# Machine-learning estimates for materials that may not exist (not calculations)

Calculations on melt-quenched amorphous Ga0.33Sn0.3In0.22Zn0.15O1.575 with ML-r²SCAN+rVV10 (remark: a learned potential made the glass) yield a tensile modulus of 116 GPa.